Surrogate-model predictions

- Pt (111) on a Li2O (110) (antifluorite structure) substrate: estimated r²SCAN+rVV10 (remark: this method failed a lab check: a work of adhesion's change between two substrates) work of separation 1.39 J/m²
- Cmcm Pd3S(111) on I41md NbAs(101): estimated r²SCAN+rVV10 work of separation 3.04 J/m²
- Im-3m Mo(110) on Im-3m Ta(100): estimated r²SCAN+rVV10 work of separation 4.82 J/m²
- TmAu (100)/LaMg (110) stack: estimated r²SCAN+rVV10 work of separation 2.34 J/m²